Neural-network predictions for known or invented materials (not simulated directly).

With ML-r²SCAN+rVV10, we obtain for a SrCN2(01-12) slab (R-3m) an E_vac − E_VBM of 4.50 eV. Calculations on an AlTa3O6(11-22) slab (P6_3/mcm) with ML-r²SCAN+rVV10 yield an E_vac − E_VBM of 4.18 eV.